Surrogate-model predictions for real and hypothetical materials (not first-principles results)

Pt3TaZr4 (space group I4/mmm) by ML-r²SCAN => Drude plasma frequency 3.8 eV
AuRh4AgBa12 (space group I4/mmm), rhodium vacancy hopping, path: the easiest by ML-r2SCAN on a learned potential's paths => diffusion barrier 1.4 eV
Sn3Ag5Ba2 (space group Cc) by ML-r2SCAN+rVV10 => Drude plasma frequency 2.5 eV
InCrPaK3PO7 (space group P321) by ML-r²SCAN => predicted Eg 2.1 eV
Ni5ZrO10Y2 (space group Pmc2_1) by ML-r2SCAN+U => effective mass (holes) 1.7 m₀
interface of Al0.6875In0.3125As with GaSb0.25As0.75, (110) orientation, at the in-plane lattice constant of GaAs by ML-HSE06+SOC (remark: this method failed a lab check) => valence-band edge of In0.3125Al0.6875As above that of GaAs0.75Sb0.25 -0.6 eV
film of cubic CaO(100) on rhombohedral RbDyS2(0001) by ML-r2SCAN+rVV10 with HSE06 band edges (remark: 4f levels left out) => valence-band edge of CaO above that of RbDyS2 -2.9 eV
InAl2N3 (space group Cmc21), In vacancy by ML-HSE06 (remark: further charges may be stable) => acceptor ionization energy (0/−) 1.7 eV
amorphous Si26Se74 by ML-HSE06 (remark: a learned potential made the glass) => predicted energy gap excluding band tails 2.8 eV
(21-30) O surface (space group P3_121) by ML-r2SCAN+rVV10 => ionization potential (IP) 6.7 eV
Ag, dilute solid solution of hafnium by ML-r²SCAN => dissolution energy from the elemental solute 0.5 eV
Pt2IrSi (space group Cmcm), (110) surface by ML-r²SCAN => workfunction 5.2 eV